formula & symmetry & system & method & remark & result \\
\hline
amorphous SiO2/HfO2 gate stack with 75% Yb–25% Hg oxide dipole layer & - & - & ML-r²SCAN & a learned potential made the glass; this method failed a lab check; the HfO2 is largely crystalline & gate threshold voltage shift -0.550 V \\
O-terminated diamond(111)/AuCu interface & - & - & ML-r²SCAN & - & interface energy per unit area -1.11 J/m² \\
amorphous Hf0.9B0.1O1.95 on SiGe3 & - & - & ML-r2SCAN with hybrid band edges & a learned potential made the glass; this method failed a lab check & conduction-edge offset (Hf0.9B0.1O1.95 relative to SiGe3) 2.43 eV \\
amorphous Ge9Se10Si6Te75 & - & - & ML-r2SCAN+D3 & a learned potential made the glass & formation energy 0.05 eV atom⁻¹ \\
SrAl2 & Imma & (110) surface & ML-r²SCAN & - & work function Φ 2.99 eV \\
LaTh2Os2Mg2 & Immm, #71 & - & ML-r²SCAN & - & compression modulus 68 GPa \\
lead titanate/potassium niobate heterostructure, strained to PbZr0.5Ti0.5O3 (001) & - & - & an ML model of a dielectric-dependent hybrid + SOC & this method failed a lab check & band offset CBM(KNbO3) − CBM(PbTiO3) -0.43 eV \\
LiGa(111) (Fd-3m) with a nickel monosilicide (111) (Pnma) overlayer & - & - & ML-r2SCAN+rVV10 & this method failed a lab check & work of interfacial separation 2.15 J/m² \\
In3Re on top of zirconia & - & - & ML-r²SCAN & a learned potential made the glass; this method failed a lab check & effective work function (EWF) 4.02 eV \\
amorphous Ga43Se57 & - & - & ML-r²SCAN & a learned potential made the glass & static dielectric constant 11.6 \\
ScAlF6 & P312, #149 & - & ML-r²SCAN & without LO-TO splitting & highest phonon wavenumber at q = 0 (without LO–TO splitting) 661 1/cm \\
Ag(111) on LiTaO3(11−20) (lithium niobate structure) & - & - & ML-r2SCAN+rVV10 with HSE06 band edges & - & electron Schottky barrier 1.24 eV \\
amorphous Si15Al17Se68 & - & - & ML-r2SCAN+rVV10 & a learned potential made the glass & formation energy -0.53 eV atom⁻¹ \\
HoTe2O5Cl & P-1, #2 & - & ML-r²SCAN & - & shear modulus G 27.3 GPa \\
Cu3POSe3 & Cm, #8 & interstitial H atom (H_{i}), under the most favorable growth conditions for the defect & ML-r2SCAN with HSE06 band edges & further charges may be stable & formation energy with the Fermi level at midgap 1.41 eV \\
Al36V5Ga5 & P-6m2, #187 & - & ML-r²SCAN & - & compression modulus 98 GPa \\